{"formula": "La3Hf5N7", "sg": "R-3m", "xc": "ML-r²SCAN", "estimated band gap [eV]": 0.00}
{"formula": "K3I5Cu2Se10", "sg": "P3", "xc": "ML-r2SCAN+rVV10", "estimated band gap [eV]": 0.87}
{"formula": "Ra2GeS4", "sg": "Ama2", "xc": "ML-r2SCAN+rVV10", "estimated band gap [eV]": 3.01}
{"formula": "MoYInO6", "sg": "P4_2nm", "xc": "ML-r2SCAN+U", "estimated band gap [eV]": 2.09}
{"formula": "K2Ba8SiBi5F7", "sg": "Cc", "xc": "ML-r2SCAN+rVV10", "estimated band gap [eV]": 1.15}
{"formula": "Ca8Si15MoO40", "sg": "Pm", "xc": "ML-r2SCANh", "estimated band gap [eV]": 2.60}
{"formula": "Ta2(PO4)3", "sg": "C2/c", "xc": "ML-r²SCAN", "estimated band gap [eV]": 0.07}
{"formula": "Be3Lu2O4", "sg": "I-4m2", "xc": "ML-r²SCAN", "estimated band gap [eV]": 0.00}
{"formula": "CaLaTlAu10Se2", "sg": "P3m1", "xc": "ML-r2SCAN+rVV10", "estimated band gap [eV]": 0.00}
{"formula": "Y2Au4ZnIn3", "sg": "P-4m2", "xc": "ML-r²SCAN", "estimated band gap [eV]": 0.00}
{"formula": "Er28LuAm3I48", "sg": "P-3", "xc": "ML-r²SCAN", "remark": "4f levels left out", "estimated band gap [eV]": 0.24}
{"formula": "Cu5Ag7PdF22", "sg": "P6/mmm", "xc": "ML-r²SCAN", "estimated band gap [eV]": 0.00}
{"formula": "Rb3ScPu2S6", "sg": "C2/m", "xc": "ML-r2SCAN+rVV10", "estimated band gap [eV]": 0.69}
{"formula": "SrNiCu3", "sg": "Pnma", "xc": "ML-r²SCAN", "estimated band gap [eV]": 0.00}
{"formula": "CuZnSi2O6", "sg": "C2/c", "xc": "ML-r²SCAN", "estimated band gap [eV]": 1.40}
{"formula": "Cu8Ag", "sg": "Immm", "xc": "ML-r²SCAN", "estimated band gap [eV]": 0.00}